{"compound": "In0.625Al0.1875Ga0.1875As/Al0.625Ga0.375As0.25Sb0.75 on In0.75Al0.25As(001)", "method": "ML-HSE06+SOC", "remark": "this method failed a lab check", "ΔEv (In₀.₆₂₅Al₀.₁₈₇₅Ga₀.₁₈₇₅As relative to Al₀.₆₂₅Ga₀.₃₇₅As₀.₂₅Sb₀.₇₅) [eV]": -0.36}
{"compound": "Pt₁₇Te₃₁", "space_group": "P3m1", "method": "ML-DFT (PBEsol)", "bulk elastic modulus [GPa]": 58}
{"compound": "Sr(111) on PbO(001) (litharge structure)", "method": "ML-r²SCAN+rVV10", "remark": "this method failed a lab check", "W_sep [J/m^2]": 0.40}
{"compound": "ML PtSe₂ in contact with Tl(0001)", "method": "ML-r²SCAN+rVV10 with HSE06 band edges", "remark": "this method failed a lab check", "Schottky barrier Φn [eV]": 0.59}